Rough figures, taken from calculations and perturbed at random

* diamond (C), Al on C's site next to interstitial H: approximate HSE06 association energy for Al_C(-1) + H_i(-1) → Al_C–H_i(-2) -1.63 eV
* InGaZnO4 (space group P2/m), nearest-neighbor pair of a V_Zn vacancy and lithium on the zinc site, an ordered alloy: approximate HSE06 (remark: the host may rearrange around Li_Zn–v_Zn(0); the host may rearrange around v_Zn(0)) binding energy in the neutral charge state 1.47 eV
* silicon, first-neighbour pair formed by interstitial C and substitutional Te on the Si site: approximate HSE06 binding energy when E_F lies at the valence band's top 0.47 eV
* alpha-quartz SiO2, Al_Si-Ga_Si complex: approximate HSE06 (remark: the host may rearrange around Al_Si–Ga_Si(+1)) stabilization energy of the pair in Al_Si(+1) + Ga_Si(0) → Al_Si–Ga_Si(+1) 0.48 eV
* diamond-cubic Ge (space group Fd-3m), substitutional Ga on the Ge sublattice paired with N at a Ge site: approximate HSE06 equilibrium binding energy at the valence band's top 0.75 eV
* beta-Ga2O3 (space group C2/m), titanium replacing a gallium atom paired with zirconium on the gallium site: approximate HSE06 neutral binding energy -0.08 eV
* 4H-SiC, nearest-neighbor pair of a vacant carbon site and boron replacing a silicon atom: approximate HSE06 binding energy at E_F = the conduction band's bottom -0.03 eV
* alpha-Al2O3, complex of the Ga-on-Al substitution and Ge substituting for Al at nearest-neighbour separation: approximate HSE06 complex binding energy with E_F at the valence band's top -0.31 eV